* tetragonal CsTi2OS2 [P4/mmm, No. 123]: ML-DFT-r2SCAN universal anisotropy factor AU 1.3